Machine-learning estimates for real and hypothetical materials (not simulated directly).

At the ML-HSE level, RaBaGeTe$_{2}$Se$_{2}$ in P$\bar{1}$ shows a predicted energy gap of 1.7 eV.

According to ML-DD-r2SCANH with spin-orbit coupling, Sr$_{3}$InB$_{3}$O$_{9}$ in R$\bar{3}$ has a predicted energy gap of 7.4 eV.

According to ML-HSE, In$_{2}$TiSc in C2/m has a predicted energy gap of 0.0 eV.

According to ML-HSE, ZnSrAsH in P4/nmm has a predicted energy gap of 1.3 eV.